Approximate values: calculated results with some random noise added.

We consider the HgₓMg₁₋ₓSe (x = 0.375)/Zn₀.₈₁₂₅Cd₀.₁₂₅Mg₀.₀₆₂₅Te heterojunction, (001) orientation, at the in-plane lattice constant of GaSb, for which the approximate HSE06 with spin–orbit coupling VBO (Hg₀.₃₇₅Mg₀.₆₂₅Se − Zn₀.₈₁₂₅Cd₀.₁₂₅Mg₀.₀₆₂₅Te) is -1.04 eV.
For the VBO (GaSb − In₀.₅Al₀.₀₆₂₅Ga₀.₄₃₇₅Sb) for the GaSb/In₀.₅Al₀.₀₆₂₅Ga₀.₄₃₇₅Sb heterojunction, (001) orientation, at the in-plane lattice constant of GaSb, the approximate HSE06 with spin–orbit coupling value is -0.15 eV.
Method: approximate HSE06 with spin–orbit coupling; property: VBO (MgS₀.₄₃₇₅Te₀.₅₆₂₅ − Hg₀.₀₆₂₅Zn₀.₉₃₇₅Te); structure: the MgS₁₋ₓTeₓ (x = 0.5625)/HgₓZn₁₋ₓTe (x = 0.0625) heterojunction, (110) orientation, at the in-plane lattice constant of ZnTe; value: -1.0 eV.
For the VBO (Al₀.₀₆₂₅Ga₀.₉₃₇₅As₀.₁₈₇₅P₀.₈₁₂₅ − GaAs₀.₃₇₅P₀.₆₂₅) for Al0.0625Ga0.9375As0.1875P0.8125/GaAs0.375P0.625 on Al0.75Ga0.25P(001), the approximate HSE06 with spin–orbit coupling value is about -0.2 eV.
The predicted VBO (Si₀.₄₆₈₇₅Ge₀.₅Sn₀.₀₃₁₂₅ − Si₀.₂₈₁₂₅Ge₀.₇₁₈₇₅) for Si0.46875Ge0.5Sn0.03125/Si0.28125Ge0.71875 on Si0.28125Ge0.71875(110), using approximate HSE06 with spin–orbit coupling, is about -0.15 eV.
The VBO (Zn₀.₈₇₅Mg₀.₁₂₅Se₀.₉₃₇₅Te₀.₀₆₂₅ − AlP₀.₈₁₂₅Sb₀.₁₈₇₅) that approximate HSE06 with spin–orbit coupling assigns to the Zn₀.₈₇₅Mg₀.₁₂₅Se₀.₉₃₇₅Te₀.₀₆₂₅/AlP₁₋ₓSbₓ (x = 0.1875) heterojunction, (110) orientation, at the in-plane lattice constant of GaAs is -0.56 eV.
The approximate HSE06 with spin–orbit coupling value of the VBO (Al₀.₅₆₂₅Ga₀.₄₃₇₅As₀.₄₃₇₅Sb₀.₅₆₂₅ − GaAs₀.₇₅Sb₀.₂₅) for the Al₀.₅₆₂₅Ga₀.₄₃₇₅As₀.₄₃₇₅Sb₀.₅₆₂₅/GaAs₁₋ₓSbₓ (x = 0.25) heterojunction, (001) orientation, at the in-plane lattice constant of InP is -0.01 eV.
Our approximate HSE06 with spin–orbit coupling estimate of the VBO (Si₀.₆₂₅Ge₀.₃₇₅ − Si₀.₉₆₈₇₅Sn₀.₀₃₁₂₅) for Si0.625Ge0.375/Si0.96875Sn0.03125 on Ge(001) is about 0.05 eV.
Approximate HSE06 with spin–orbit coupling | the AlₓGa₁₋ₓSb (x = 0.0625)/AlP₁₋ₓSbₓ (x = 0.875) heterojunction, (001) orientation, at the in-plane lattice constant of Al₀.₀₆₂₅Ga₀.₉₃₇₅Sb | VBO (Al₀.₀₆₂₅Ga₀.₉₃₇₅Sb − AlP₀.₁₂₅Sb₀.₈₇₅) | 0.3 eV
For Zn0.1875Cd0.8125Se/Zn0.75Cd0.25Se0.1875Te0.8125 on Zn0.1875Cd0.8125Se(001), the approximate HSE06 with spin–orbit coupling VBO (Zn₀.₁₈₇₅Cd₀.₈₁₂₅Se − Zn₀.₇₅Cd₀.₂₅Se₀.₁₈₇₅Te₀.₈₁₂₅) is about -1.00 eV.
Based on approximate HSE06 with spin–orbit coupling, the VBO (AlAs₀.₆₈₇₅Sb₀.₃₁₂₅ − In₀.₈₁₂₅Al₀.₁₈₇₅P) for the AlAs₁₋ₓSbₓ (x = 0.3125)/InₓAl₁₋ₓP (x = 0.8125) heterojunction, (001) orientation, at the in-plane lattice constant of InP is estimated at about 0.45 eV.
The predicted VBO (K₀.₅Ag₀.₅SbO₃ − KTa₀.₂₅Nb₀.₇₅O₃) for K0.5Ag0.5SbO3/KTa0.25Nb0.75O3 on K0.5Ag0.5SbO3(001), using approximate dielectric-dependent hybrid with spin–orbit coupling, is 0.82 eV.
The approximate HSE06 with spin–orbit coupling functional places the VBO (In₀.₁₂₅Ga₀.₈₇₅Sb − In₀.₅Al₀.₅As₀.₄₃₇₅Sb₀.₅₆₂₅) for the InₓGa₁₋ₓSb (x = 0.125)/In₀.₅Al₀.₅As₀.₄₃₇₅Sb₀.₅₆₂₅ heterojunction, (001) orientation, at the in-plane lattice constant of InP₀.₇₅Sb₀.₂₅ at 0.55 eV.
For reference, the approximate dielectric-dependent hybrid with spin–orbit coupling VBO (SrSnO₃ − KTa₀.₅Nb₀.₅O₃) for the SrSnO₃/KTaₓNb₁₋ₓO₃ (x = 0.5) heterojunction, (001) orientation, at the in-plane lattice constant of SrSnO₃ is about -0.8 eV.
At the approximate dielectric-dependent hybrid with spin–orbit coupling level, the VBO (AgNbO₃ − La₀.₅Bi₀.₅ScO₃) for AgNbO3/La0.5Bi0.5ScO3 on AgNbO3(001) is about -0.2 eV.
